Estimates, from a fitted model

For each compound: ML-estimated band gap [eV]; ML-estimated thermal conductivity [W/(m K)]; ML-estimated formation energy [eV/atom]
K2AgBi(IBr2)2 2.18, 0.305, -1.09
CoFe1.16Cr0.84O4 1.72, 6.9, -1.84
Li2SiTeO6 5.12, 4.19, -2.19
Ag3SeCl 0.97, 0.318, -0.30
LiCoC4O4 4.08, 4.98, -0.88
ZnHfN2 2.69, 6.9, -1.20
Fe2AgGa0.4Al0.6S4 1.69, 1.83, -0.68
AgIn(GeSe3)2 1.68, 0.68, -0.41